Estimates, from a fitted model

ML-estimated high-frequency dielectric constant:
EuTaO4 4.40
MnBi0.19Sb1.81Te4 30.0
YAgS2 (I-42d) 6.1
RbGeBr5 3.36
LiCoCl3 3.06
Cd0.94Cu0.06S 5.6
CaTb2Fe2O7 4.81
Hg0.8Fe0.2O 5.7
PO2 2.61
TlInSb2Te2Se3 17.6
AlTlS2 6.0
CdFe2Se4 9.0
Bi4H2Se6S 14.6
B0.06C0.94 6.2
Cd0.96Al0.04Cr2Se3.93 8.3
Sn0.97Cd0.03O2 3.94
Li2In3Fe2Sb3As2 15.1